Estimated by a model fitted to DFT

[ML-estimated r2SCAN+rVV10] Pnma IrGe(011) on P-3m1 SrMg2Sb2(10-11) (remark: this method failed a lab check: work of separation): work of interfacial separation = 1.37 J m⁻²